Machine-learning estimates, not calculations

ML-predicted r²SCAN+rVV10 gives Pm-3m Ti3InN (111) grown on Pm-3m YPt3 (110) a work of separation of 4.8 J/m².
ML-predicted r²SCAN+rVV10 predicts that R-3m SrSn2As2(0001) on Fm-3m Th(111) has a work of separation of 1.3 J/m².
ML-predicted r²SCAN+rVV10 predicts that P63/mmc Cd (0001) grown on Fm-3m LuS (100) has a work of separation of 1.1 J/m².
ML-predicted r²SCAN+rVV10 predicts that P63/mmc TaS2 (0001) grown on Pnma YCuS2 (001) (remark: this method failed a lab check: work of separation) has a work of separation of 0.3 J/m².
ML-predicted r²SCAN+rVV10 gives P6/mmm ScB2 (0001) grown on Fm-3m YH2 (111) a work of separation of 3.4 J/m².
ML-predicted r²SCAN+rVV10 gives Fm-3m Xe (100) grown on P-3m1 ZrS2 (0001) a work of separation of 0.1 J/m².
ML-predicted r²SCAN+rVV10 predicts that F-43m InP (100) grown on R-3m NiCl2 (0001) has a work of separation of 0.3 J/m².
ML-predicted r²SCAN+rVV10 predicts that Fm-3m YB12 (111) grown on P-31c Ti3O (0001) has a work of separation of 8.7 J/m².
ML-predicted r²SCAN+rVV10 gives Cmcm CaPtO3 (001) grown on Fm-3m SrTe (100) a work of separation of 1 J/m².
ML-predicted r²SCAN+rVV10 predicts that Pm-3m YZn (110) grown on Pm-3n Mo3Si (100) has a work of separation of 3.2 J/m².
ML-predicted r²SCAN+rVV10 predicts that Fm-3m PrH2 (110) grown on I-42d AgGaTe2 (101) (remark: this method failed a lab check: work of separation) has a work of separation of 1.3 J/m².
ML-predicted r²SCAN+rVV10 predicts that Pm-3m ScPt (110) grown on P63mc GaN (11-20) (remark: this method failed a lab check: work of separation) has a work of separation of 3.2 J/m².
ML-predicted r²SCAN+rVV10 gives Fm-3m Pt(100) on I-42d AgAlSe2(110) (remark: this method failed a lab check: work of separation) a work of separation of 2.3 J/m².
ML-predicted r²SCAN+rVV10 predicts that P-43n Ag3PO4 (100) grown on Fd-3m ZnGa2O4 (100) has a work of separation of 1.6 J/m².
ML-predicted r²SCAN+rVV10 predicts that Fm-3m Rh (110) grown on Fm-3m TaC (100) has a work of separation of 3.5 J/m².
ML-predicted r²SCAN+rVV10 predicts that C2/c SrGa4O7 (001) grown on Pm-3m Ca3SnO (110) has a work of separation of 2 J/m².
ML-predicted r²SCAN+rVV10 gives I4/mmm ZrH2 (112) grown on P6222 NbSi2 (0001) a work of separation of 2.9 J/m².
ML-predicted r²SCAN+rVV10 predicts that Fm-3m Co2FeSi (110) grown on Pm-3m ScRh3 (100) has a work of separation of 5 J/m².
ML-predicted r²SCAN+rVV10 predicts that P4/mbm Nb3Si2 (110) grown on Pm-3m FeCo (110) has a work of separation of 4.4 J/m².
ML-predicted r²SCAN+rVV10 predicts that P63/mcm Ti5Si3 (0001) grown on Im-3m Cr (111) has a work of separation of 4 J/m².
ML-predicted r²SCAN+rVV10 gives Fddd TiSi2 (111) grown on Pnma NdRhO3 (001) (remark: this method failed a lab check: work of separation) a work of separation of 2.9 J/m².
ML-predicted r²SCAN+rVV10 gives P4/nmm BiOF(001) on P21/c LaTaO4(001) a work of separation of 0.9 J/m².
ML-predicted r²SCAN+rVV10 gives Fm-3m Na2S (111) grown on F-43m ZnSe (111)A a work of separation of 0.6 J/m².
ML-predicted r²SCAN+rVV10 gives Fd-3m NdPt2(110) on Fm-3m TiC(100) a work of separation of 2.6 J/m².
ML-predicted r²SCAN+rVV10 gives Pbcn Mo2C (101) grown on P63/mmc Ti2GaN (0001) a work of separation of 4.9 J/m².
ML-predicted r²SCAN+rVV10 gives Pm-3n Nb3Au (110) grown on P-43m Cu3NbS4 (100) (remark: this method failed a lab check: work of separation) a work of separation of 2.7 J/m².
ML-predicted r²SCAN+rVV10 gives Cmcm ZrSi2 (021) grown on Pm-3m TiRe (100) a work of separation of 5.1 J/m².
ML-predicted r²SCAN+rVV10 gives I41/amd MoB (001) grown on P63/mmc TiSe (10-10) a work of separation of 2.3 J/m².
ML-predicted r²SCAN+rVV10 gives P4/mmm CuAu(110) on Im-3m Fe(111) a work of separation of 3.1 J/m².
ML-predicted r²SCAN+rVV10 predicts that Pm-3n V3Si (100) grown on I4/mmm Mn2Au (103) has a work of separation of 3.3 J/m².
ML-predicted r²SCAN+rVV10 predicts that Fm-3m Cu (110) grown on I41/amd ThCl4 (101) (remark: this method failed a lab check: work of separation) has a work of separation of 0.5 J/m².
ML-predicted r²SCAN+rVV10 gives a Cu3Au (111) coating on SnO2 (100) (remark: this method failed a lab check: a work of adhesion's change between two substrates) a work of separation of 1.3 J/m².